ZnS$_{0.125}$Se$_{0.875}$/In$_{0.1875}$Ga$_{0.8125}$As heterojunction (substrate: In$_{0.4375}$Al$_{0.5625}$As(001)); ML-HSE06 with spin–orbit coupling (remark: this method failed a lab check); CBM of In$_{0.1875}$Ga$_{0.8125}$As relative to ZnS$_{0.125}$Se$_{0.875}$ -0.45 eV
In$_{0.4375}$Al$_{0.5625}$As/Hg$_{0.25}$Zn$_{0.75}$Se heterojunction (substrate: GaP$_{0.25}$Sb$_{0.75}$(110)); ML-HSE06 with spin–orbit coupling (remark: this method failed a lab check); CBM of Hg$_{0.25}$Zn$_{0.75}$Se relative to In$_{0.4375}$Al$_{0.5625}$As -0.54 eV
In$_{0.5}$Ga$_{0.5}$P/In$_{0.3125}$Ga$_{0.6875}$As heterojunction (substrate: AlAs$_{0.9375}$P$_{0.0625}$(110)); ML-HSE06 with spin–orbit coupling (remark: this method failed a lab check); CBM of In$_{0.3125}$Ga$_{0.6875}$As relative to In$_{0.5}$Ga$_{0.5}$P -0.41 eV
Zn$_{0.8125}$Mg$_{0.1875}$Te/ZnTe heterojunction (substrate: GaSb(001)); ML-HSE06 with spin–orbit coupling (remark: this method failed a lab check); CBM of ZnTe relative to Zn$_{0.8125}$Mg$_{0.1875}$Te 0.00 eV
AlAs0.5Sb0.5/Zn0.5Mg0.5S0.875Se0.125 on InP(001); ML-HSE06 with spin–orbit coupling (remark: this method failed a lab check); CBM of Zn$_{0.5}$Mg$_{0.5}$S$_{0.875}$Se$_{0.125}$ relative to AlAs$_{0.5}$Sb$_{0.5}$ -0.22 eV
CdSe$_{0.875}$Te$_{0.125}$/MgSe$_{0.3125}$Te$_{0.6875}$ heterojunction (substrate: In$_{0.625}$Ga$_{0.375}$As$_{0.5625}$Sb$_{0.4375}$(001)); ML-HSE06 with spin–orbit coupling (remark: this method failed a lab check); CBM of MgSe$_{0.3125}$Te$_{0.6875}$ relative to CdSe$_{0.875}$Te$_{0.125}$ 1.46 eV
In0.875Al0.125P/GaSb on GaSb(001); ML-HSE06 with spin–orbit coupling (remark: this method failed a lab check); CBM of GaSb relative to In$_{0.875}$Al$_{0.125}$P 0.33 eV
Al0.1875Ga0.8125As/In0.25Al0.4375Ga0.3125As0.875P0.125 on GaAs(001); ML-HSE06 with spin–orbit coupling (remark: this method failed a lab check); CBM of In$_{0.25}$Al$_{0.4375}$Ga$_{0.3125}$As$_{0.875}$P$_{0.125}$ relative to Al$_{0.1875}$Ga$_{0.8125}$As 0.10 eV